ML-r²SCAN predicts that LiZrInSe3S in Imma (at 300 K) has a median mean free path Λ of thermal energy carriers of 32.5 nm.
ML-r²SCAN gives Y3ZnGe3 in Cm, No. 8 a net magnetization of 0.001 Bohr magnetons per atom.
ML-r²SCAN gives Mg2PtSn in P63/mmc a C_abs/V of a small sphere in water (700–1350 nm) of 4.80 μm²/μm³.
ML-r²SCAN gives YRu2O5 in Pnma an absolute DOS spin polarization at E_F of 0.8 %.